Estimated by a model fitted to DFT

Calculations on V3S(101) [I-42m] on HfW2(111) [Fd-3m] with ML-predicted r2SCAN+rVV10 yield a work of separation of 4.65 J/m².

Calculations on P42/mnm SnO2(100) on P2/c MgWO4(010) with ML-predicted r2SCAN+rVV10 yield a work of separation of 0.66 J/m².